Estimated by a model fitted to DFT

Within surrogate r²SCAN+rVV10, Fm-3m Rh2P(100) on Fm-3m TaC(100) is found to have a work of separation (WoS) of 3.8 J/m².